Surrogate-model predictions

According to surrogate HSE06, the B_Si-Ca_Si complex in zinc-blende SiGe (F-43m) (an ordered alloy) (remark: shallow levels aren't counted) has a thermodynamic -1/-2 level above the valence band of 0.62 eV.
According to estimated HSE06, the I_O-V_Ga pair in monoclinic Ga2O3 (remark: shallow levels aren't counted) has a ε(0/-2) referenced to the valence band edge of 2.55 eV.
According to ML-HSE06, the first-neighbour pair formed by the Ta-on-Hf substitution and one Co atom in an interstitial position in monoclinic HfO2 (remark: shallow levels aren't counted) has a thermodynamic -1/-2 level above the valence band of 5.41 eV.
At the surrogate HSE06 level, a defect pair of a native N interstitial and a vanadium interstitial defect in wurtzite GaN (P6₃mc, #186) (remark: shallow levels aren't counted) shows a (2+/+) thermodynamic transition level above the valence band edge of 2.13 eV.
At the ML-estimated HSE06 level, the nearest-neighbour configuration of the O monovacancy and the Nb-on-Al substitution in sapphire (Al2O3) (remark: shallow levels aren't counted) shows a 0/-1 level relative to the VBM of 6.44 eV.
According to surrogate HSE06, Ti on the Sn site next to a vacant Sn site in alpha-SnO (P4/nmm) (remark: shallow levels aren't counted) has a ε(-1/-2) referenced to the valence band edge of 0.16 eV.
According to ML-predicted HSE06, a nearest-neighbor pair of a Sn_La substitution and calcium on the aluminum site in rhombohedral LaAlO3 (remark: shallow levels aren't counted) has an energy of the +1/0 transition above the valence band top of 0.6 eV.
According to ML-estimated HSE06, Ca on the In sublattice as a nearest neighbour of Hf at a site normally held by In in bixbyite In2O3 (remark: shallow levels aren't counted) has a location of ε(+1/0) above the valence band edge of 0.32 eV.
At the ML-estimated HSE06 level, interstitial N in the first coordination shell of Re substituting for Zr in zircon, ZrSiO4 (remark: shallow levels aren't counted) shows a transition level above valence band (0/-1) of 4.32 eV.
At the surrogate HSE06 level, an interstitial F atom next to the Be-on-Ga substitution in zinc-blende GaAs (F-43m) (remark: shallow levels aren't counted) shows a ε(0/-2) above the valence band maximum of 0.72 eV.
At the surrogate HSE06 level, the nearest-neighbour pair of Si at a site normally held by Sn and a single Ca atom replacing Sn in rutile SnO2 (P42/mnm) (remark: shallow levels aren't counted) shows a transition level above valence band (+2/+1) of 0.03 eV.
According to estimated HSE06, a nearest-neighbor pair of a Cl_i interstitial and a Pt_Si substitution in silicon (remark: shallow levels aren't counted) has a transition level above valence band (0/-1) of 0.93 eV.
At the ML-estimated HSE06 level, a complex of Mg replacing an Al atom and a Mn interstitial in w-AlN (remark: shallow levels aren't counted) shows a transition level for +2/+1 relative to the VBM of 1.34 eV.
According to ML-predicted HSE06, Cu on the C sublattice with Te substituting for C as its nearest neighbour in 4H-SiC (P63mc) (remark: shallow levels aren't counted) has a transition level above valence band (0/-1) of 2.03 eV.
At the estimated HSE06 level, S occupying one O site immediately neighbouring N at a site normally held by O in rock-salt MgO (remark: shallow levels aren't counted) shows a ε(+3/+2) above the valence band maximum of 0.74 eV.
At the estimated HSE06 level, a nearest-neighbor pair of a C atom occupying a Zr site and C in place of one O atom in monoclinic ZrO2 (remark: shallow levels aren't counted) shows a E(+2/-2) − E_VBM of 3.44 eV.